# ML estimates for materials that may not exist

an ML model of the study of a defect (r²SCAN, against HSE06's band edges) run on Sr5Ga6O14 in P21/c, vanadium substitutional on gallium (remark: further charges may be stable) finished: defect formation energy (DFE) with EF at the center of the band gap, under defect-favoring growth conditions = -0.09 eV
ML-r²SCAN+rVV10 run on InYbNpS3 in P21/m finished: predicted energy band gap = 0.00 eV
ML-r2SCAN run on ordered Cs1.5Na0.5AgH3 in C222 finished: electron band mass = 0.68 m_e
ML-r2SCAN run on CoNiGe2 in Pmn21, (100) surface finished: E_vac − EF = 4.75 eV